At the ML-r2SCAN level, Ba2SiO2S2 [P21/m, no. 11] shows an ε_∞ of 3.81.
At the ML-HSE06+SOC level, the junction between AlxGa1−xN (x = 0.1875) and ZnO, (0001) orientation, at the in-plane lattice constant of ZnO (remark: this method failed a lab check) shows a conduction band offset ΔE_c (positive if lower in the first layer) of -0.54 eV.
According to ML-HSE06+SOC, In0.125Al0.5625Ga0.3125As0.9375P0.0625/AlP on GaP(001) (remark: this method failed a lab check) has a conduction band offset ΔE_c (positive if lower in the first layer) of -0.28 eV.
According to an ML model of a dielectric-dependent hybrid+SOC, the junction between KTaxNb1−xO3 (x = 0.5) and BaxPb1−xSnO3 (x = 0.5), (001) orientation, at the in-plane lattice constant of PbHfO3 (remark: this method failed a lab check) has a valence band offset ΔE_v (positive if lower in the second layer) of 0.22 eV.
According to ML-r²SCAN+rVV10 with HSE06 band edges, Sn(100)/MoO3(100) has an n-type barrier height of 0.39 eV.
According to ML-r²SCAN with HSE06's shift, amorphous Sn8Si69Se23 (remark: a learned potential made the glass; this method failed a lab check) has a predicted optical band gap (Tauc) of 1.14 eV.
According to ML-r²SCAN with hybrid band edges, the Ti0.6Ba0.4O1.6/monolayer WSe2 heterojunction (remark: a learned potential made the glass; this method failed a lab check) has a conduction band discontinuity (insulator relative to the semiconductor) of 2.12 eV.
According to ML-DD-r²SCANH with spin-orbit coupling, SrAl2O4 [Fd-3m, no. 227] has a predicted E_g of 6.73 eV.
At the ML-r²SCAN+rVV10 with HSE06 band edges level, P-6m2 TaN(10-10) on Cmcm Gd3NbO7(010) (remark: this method failed a lab check; 4f levels left out) shows an n-type barrier height of 1.72 eV.
At the ML-HSE06+SOC level, the junction between Si1−xSnx (x = 0.09375) and AlAs1−xPx (x = 0.25), (001) orientation, at the in-plane lattice constant of Ge (remark: this method failed a lab check) shows a conduction band offset ΔE_c (positive if lower in the first layer) of 0.34 eV.
At the ML-r2SCAN level, amorphous Si₂₆.₇Sc₈O₆₅.₃ (remark: a learned potential made the glass) shows an energy of formation (E_form) of -3.06 eV/atom.
According to ML-r²SCAN+rVV10 with HSE06 band edges, I4/mmm Gd2BiO2(001) on Fm-3m Li3Sb(100), fit 3 (remark: this method failed a lab check; 4f levels left out) has an n-type barrier height of 0.54 eV.